Estimated by a model fitted to DFT

formula, functional, remark, result
Na(110) [Im-3m]/VN(100) [Fm-3m], surrogate r2SCAN+rVV10, -, interface separation energy 0.7 J/m^2
Pnma Ir2Si(010) on R-3c LaAlO3(11-20), surrogate r2SCAN+rVV10, this method failed a lab check: work of separation, interface separation energy 1.6 J/m^2
V(100) [Im-3m]/Rb2P3(111) [Fmmm], surrogate r2SCAN+rVV10, this method failed a lab check: work of separation, interface separation energy 2.4 J/m^2
R-3m Sb(0001) on Fm-3m HfN(100), surrogate r2SCAN+rVV10, -, interface separation energy 1.1 J/m^2
Nb3Sn(111) [Pm-3n]/Ir(111) [Fm-3m], surrogate r2SCAN+rVV10, -, interface separation energy 4.9 J/m^2
Cmcm LaRh(010) on F-43m GaAs(100), surrogate r2SCAN+rVV10, this method failed a lab check: work of separation, interface separation energy 2.6 J/m^2
Co(10-10) [P63/mmc]/YGa2(0001) [P6/mmm], surrogate r2SCAN+rVV10, -, interface separation energy 3.2 J/m^2
Cu3NbS4(110) [P-43m]/NaO(10-10) [P-62m], surrogate r2SCAN+rVV10, -, interface separation energy 0.9 J/m^2
TaN(10-10) [P-62m]/Ni2B(101) [I4/mcm], surrogate r2SCAN+rVV10, -, interface separation energy 3.8 J/m^2
Ga(010) deposited on YOF(0001), surrogate r2SCAN+rVV10, this method failed a lab check: a work of adhesion's change between two substrates, work of interfacial separation per unit area 0.3 J/m^2
TiN(100) [Fm-3m]/Lu(0001) [P63/mmc], surrogate r2SCAN+rVV10, -, interface separation energy 2.6 J/m^2
CuAlS2(101) [I-42d]/LaRhO3(001) [Pnma], surrogate r2SCAN+rVV10, -, interface separation energy 2 J/m^2
Pt5Se4(001) [P21/c]/Rh(111) [Fm-3m], surrogate r2SCAN+rVV10, -, interface separation energy 2.3 J/m^2
R-3m As(0001) on P63/mmc WS2(0001), surrogate r2SCAN+rVV10, this method failed a lab check: work of separation, interface separation energy 0.3 J/m^2
Al(111) deposited on Sr-ended SrHfO3(010), surrogate r2SCAN+rVV10, this method failed a lab check: a work of adhesion's change between two substrates, work of interfacial separation per unit area 1.1 J/m^2
CeO2(110) [Fm-3m]/NaMgF3(010) [Pnma], surrogate r2SCAN+rVV10, -, interface separation energy 0.9 J/m^2
TiTc(111) [Pm-3m]/LuRh2(111) [Fd-3m], surrogate r2SCAN+rVV10, -, interface separation energy 4.5 J/m^2
Pm-3m YbIn(110) on Pnma CoB(210), surrogate r2SCAN+rVV10, -, interface separation energy 2.9 J/m^2
Y2C(0001) [R-3m]/BaF2(111) [Fm-3m], surrogate r2SCAN+rVV10, this method failed a lab check: work of separation, interface separation energy 0.8 J/m^2
YAlO3(001) [Pnma]/MgTe2(100) [Pa-3], surrogate r2SCAN+rVV10, -, interface separation energy 0.5 J/m^2
CoCr2O4(111) [Fd-3m]/Cu2O(111) [Pn-3m], surrogate r2SCAN+rVV10, -, interface separation energy 1.4 J/m^2
PbS(111) [Fm-3m]/TlAgTe(001) [Pnma], surrogate r2SCAN+rVV10, -, interface separation energy 0.6 J/m^2
Na(100) [Im-3m]/AgAlO2(10-10) [P63/mmc], surrogate r2SCAN+rVV10, this method failed a lab check: work of separation, interface separation energy 1.1 J/m^2
Fm-3m MgO(100) on I-42d AgAlTe2(110), surrogate r2SCAN+rVV10, -, interface separation energy 0.4 J/m^2
Al(001) deposited on IrO2(110), surrogate r2SCAN+rVV10, "this method has passed no lab check, and failed one on pairs that react", work of interfacial separation per unit area 3.9 J/m^2
TiN(100) [Fm-3m]/CuMnAs(100) [P4/nmm], surrogate r2SCAN+rVV10, -, interface separation energy 1.7 J/m^2
P4mm BaTiO3(100) on P6/mmm Li3N(11-20), surrogate r2SCAN+rVV10, -, interface separation energy 2.9 J/m^2
Al(100) [Fm-3m]/Na2O(110) [Fm-3m], surrogate r2SCAN+rVV10, this method failed a lab check: work of separation, interface separation energy 1.5 J/m^2
Co2Si(101) [Pnma]/TiAl(101) [P4/mmm], surrogate r2SCAN+rVV10, -, interface separation energy 4.5 J/m^2
Cu6Sn5(001) [C2/c]/ScNiSb(110) [F-43m], surrogate r2SCAN+rVV10, this method failed a lab check: work of separation, interface separation energy 1.9 J/m^2
TiPtSn(110) [F-43m]/Cs2GeF6(111) [Fm-3m], surrogate r2SCAN+rVV10, -, interface separation energy 0.5 J/m^2
IrGe(001) [Pnma]/AlGaN2(100) [Pmc21] [wurtzite (11-20)], surrogate r2SCAN+rVV10, this method failed a lab check: work of separation, interface separation energy 2.3 J/m^2